Estimates, from a fitted model

Columns: ML-estimated volume per atom [Å³]; ML-estimated enthalpy of formation [eV/atom]; ML-estimated θ_D [kelvin]
Cs1 S4 Sn1 Tb1 | 29.2, -1.47, 186
In2H6Se3O12 (R3c) | 11.91, -1.16, 282
Bi2 Pr1 | 30.7, -0.80, 156
hexagonal S6 Ta3 Zn1 (P6_322) | 18.76, -1.15, 284
BaGaCl5 | 28.8, -2.11, 193
B4 K1 O10 Sc1 Sr2 | 12.51, -3.06, 457
Zr0.75Hf0.25N | 11.92, -1.95, 512
monoclinic Cs4 H4 O23 S2 W5 (C2) | 15.66, -1.92, 216
B2 AlRe | 14.05, -0.32, 449
C3 F1 La1 S9 Zn2 | 21.5, -0.76, 239
LaCuAs2 | 20.7, -0.93, 276
Hf5 O1 Pr3 | 23.7, -0.73, 200
Cl6 O15 Se2 | 16.94, -0.17, 191
FeSPdO3 | 13.65, -1.15, 326
MgBi | 29.1, -0.27, 159
Y1.5Sm0.5Hf5O13 | 12.28, -3.87, 458